Machine-learning estimates, not calculations

1. SiC [P63mc], migration of interstitial tungsten, 4H, charge +1: ML-estimated r2SCAN migration barrier 2.04 eV